Estimates, from a fitted model

Columns: ML-estimated modulus of elasticity [GPa]; ML-estimated linear thermal expansion coefficient [10⁻⁶/K]; ML-estimated volume per atom [Å³]; ML-estimated Debye temperature Θ_D [kelvin]
Fe6Mn7 197 13.9 12.10 436
NSbZnZr 87 10.1 18.61 267
SiMo5O2 (I4/mcm) 276 7.9 12.89 392
Fe7Al6 216 13.8 12.32 570
Co4Sn13 114 15.1 21.2 269
Hf2AlC0.23N0.77 263 7.2 15.62 413
CaMg2Si2 97 14.5 21.3 477
Au2NiO8Sr4 133 13.3 14.24 328